Surrogate-model predictions for materials that may not exist:

| compound | theory | remark | work of interfacial separation [J m⁻²] |
|---|---|---|---|
| Mg<sub>3</sub>Nb<sub>6</sub>O<sub>11</sub> (01-12)/FeGa<sub>3</sub> (101) junction | ML-r2SCAN+rVV10 | this method failed a lab check | 2.1 |
| Sn (101)/InGaSb<sub>2</sub> (112) [zincblende (110)] junction | ML-r2SCAN+rVV10 | this method failed a lab check | 0.8 |